Output of a DFT surrogate (not first-principles results)

[ML-r²SCAN with hybrid band edges] amorphous Si0.6Sr0.4O1.6 on Si (remark: a learned potential made the glass; this method failed a lab check): barrier height for electrons going from the semiconductor to the insulator = 2.1 eV
[ML-r²SCAN with hybrid band edges] Ta0.8Sm0.2O2.3 on GaN (remark: a learned potential made the glass; this method failed a lab check; 4f levels left out): barrier height for electrons going from the semiconductor to the insulator = 1.4 eV